Output of a DFT surrogate for materials that may not exist (not simulated directly):

- amorphous As24Se30S46: ML-r2SCAN+rVV10 (remark: a learned potential made the glass) ΔE_f 0.03 eV atom⁻¹
- amorphous Mg11Ge41As10Te38: ML-r2SCAN+rVV10 (remark: a learned potential made the glass) ΔE_f -0.07 eV atom⁻¹
- amorphous (SiO2)0.638(BaO)0.281(B2O3)0.081: ML-r2SCAN+rVV10 (remark: a learned potential made the glass) ΔE_f -3.03 eV atom⁻¹
- amorphous (Ga2O3)0.55(ZnO)0.326(HfO2)0.124: ML-r2SCAN+rVV10 (remark: a learned potential made the glass) ΔE_f -2.10 eV atom⁻¹